Q: What does ML-r2SCAN+rVV10 with HSE06 band edges give for the PtGeSe(010)/BaSrTi$_2$O$_6$(110) [perovskite (100)] heterointerface?
A: The valence band offset ΔE$_v$ (positive if lower in the substrate) is 0.9 eV.

Task: estimate the ML-r2SCAN+rVV10 with HSE06 band edges result for F-43m GaAs(110) on I4/mmm PbF4(001).
Answer: valence band offset ΔE$_v$ (positive if lower in the substrate) 3.5 eV

Task: estimate the ML-r2SCAN+rVV10 with HSE06 band edges result for the ZnAl$_2$Se$_4$(100)/ThOTe(001) heterointerface.
Answer: valence band offset ΔE$_v$ (positive if lower in the substrate) -2.0 eV

Task: estimate the ML-r2SCAN+rVV10 with HSE06 band edges result for the AgInSe$_2$(110)/Li$_2$Se(110) heterointerface.
Answer: valence band offset ΔE$_v$ (positive if lower in the substrate) 0.8 eV

Task: estimate the ML-r2SCAN+rVV10 with HSE06 band edges result for I4/mmm Rb2HgO2(110) on Immm Na2PtO2(001).
Answer: valence band offset ΔE$_v$ (positive if lower in the substrate) -1.6 eV

Task: estimate the ML-r2SCAN+rVV10 with HSE06 band edges result for Fm-3m NaCl(100) on P4mm PbTiO3(100).
Answer: valence band offset ΔE$_v$ (positive if lower in the substrate) -1.2 eV

Q: What does ML-r2SCAN+rVV10 with HSE06 band edges give for the GeSe(100)/PtF$_4$(100) heterointerface?
A: The valence band offset ΔE$_v$ (positive if lower in the substrate) is 1.6 eV.

Q: What does ML-r2SCAN+rVV10 with HSE06 band edges give for the SiS$_2$(010)/Ge(111) heterointerface, coincidence cell 2?
A: The valence band offset ΔE$_v$ (positive if lower in the substrate) is -2.5 eV.